Rough figures, taken from calculations and perturbed at random.

At the approximate r²SCAN level, the energy of the highest saddle point for an impurity jump for diffusion of the Ta_Hf-V_Hf complex in hafnium oxide (Pca21, polar orthorhombic, -3 charge state) is 2.45 eV.
Going by approximate r2SCAN+rVV10, the W_sep for the InGaO3(11-20) [P63/mmc]/InGaP2(100) [P-4m2] [zincblende (110)] interface should be 0.64 J m-2.
For reference, the approximate HSE06 transition level ε(0/2-) measured from the VBM for F on O's site next to interstitial H in θ-Al2O3 (C2/m) is about 6.40 eV.
Turning to 1L-MoTe2/Au(110), the approximate r2SCAN+rVV10 unrelaxed work of separation W_sep amounts to about 0.56 J m-2.
Next is Be on C's site next to N on C's site in C (Fd-3m), where approximate r²SCAN puts the binding energy ((Be_C-N_C)^{+} formed from Be_C^{0} + N_C^{+}, energy cost of separating the pair) at 2.59 eV.
The upper bound to the energy barrier for migration in three dimensions obtained with approximate r²SCAN for diffusion of interstitial iron in germanium dioxide (P3121, α-quartz, +2 charge state, unpaired electrons: 4) is about 1.34 eV.
In the case of Ni2Ga3 on top of GaN(000-1) (remark: this method failed its lab check), the electron Schottky barrier from approximate r2SCAN with HSE06 band edges is 1.33 eV.
